| Crystal | Space group | Theory | Remark | Result |
|---|---|---|---|---|
| Sc4InC2Sb | P-6m2 | ML-r2SCAN meta-GGA | - | bulk modulus 97 GPa |
| Sn5Ga6Lu4Se3S10 | I-42d | ML-r2SCAN+rVV10 | - | bulk modulus 55 GPa |
| La7ScMo6O30 | R-3 | ML-r2SCAN+U | - | shear modulus 53 GPa |
| Ir2P on Ge(001) | - | ML-r2SCAN meta-GGA | - | interface energy 0.69 J/m² |
| AlZn2Pd4La | R-3m | ML-r2SCAN meta-GGA | - | estimated band gap 0.00 eV |
| ZnO(0001)/ReSi interface | - | ML-r2SCAN with HSE06 band edges | this method failed a lab check | electron barrier -0.76 eV |
| La2Se2O7 | P2/c | ML-r2SCAN meta-GGA | - | static dielectric constant 13.7 |
| amorphous 29Ta2O5·58.1SiO2·12.9MgO | - | ML-HSE06 hybrid DFT | a learned potential made the glass | estimated gap with tail states 4.93 eV |